According to ML-r²SCAN, the (001) LaGdO₂Cl₂ surface (P4mm, #99) has a surface energy of 0.23 J/m². At the ML-r²SCAN level, YScGa₂ (Cmcm, #63) shows a plasma frequency of 2.88 eV. According to ML-HSE06+SOC, a GaSb/GaP₁₋ₓSbₓ (x = 0.375) heterostructure, (110) orientation, at the in-plane lattice constant of InAs₀.₅₆₂₅Sb₀.₄₃₇₅ (remark: this method failed a lab check) has an electron barrier from the first layer into the second of -0.51 eV. At the ML-r²SCAN level, Ba₄Sr₄Mg₂In (C2/m, #12) shows a bulk modulus of 13.6 GPa. At the ML-HSE06 with spin-orbit coupling where it matters, over all directions level, Ba₃Ra₄Sr₈O₁₅ (I4/m, #87) shows a mean electron mass of 0.57 electron masses. At the ML-r²SCAN level, C₆O₃N₆ (P2₁, #4) shows an electronic permittivity by r2SCAN of 2.87. According to ML-r²SCAN, TiMoCr₂ (Fm-3m, #225) has a bulk modulus of 153 GPa. According to ML-r²SCAN, Mg₁₆Hf₇NbO₃₂ (C2/m, #12) has an electronic permittivity by r2SCAN of 3.46. According to ML-HSE06+SOC, an In₀.₃₁₂₅Al₀.₂₅Ga₀.₄₃₇₅P/Al₀.₆₂₅Ga₀.₃₇₅As₀.₄₃₇₅P₀.₅₆₂₅ heterostructure, (110) orientation, at the in-plane lattice constant of Al₀.₉₃₇₅Ga₀.₀₆₂₅P (remark: this method failed a lab check) has an electron barrier from the first layer into the second of -0.05 eV. At the ML-r²SCAN level, a ScAg₄/CdS (10-10) Schottky junction shows an interface energy of -0.46 J/m². According to ML-r²SCAN, the (101) Sc₂FeIr₅B₂ surface (P4/mbm, #127) has a surface energy of 2.62 J/m². According to ML-r²SCAN, Sr₆ZrSi₃Ir₂O₂₄ (P-1, #2) (remark: without LO-TO splitting) has a top optical phonon of 1011 cm⁻¹.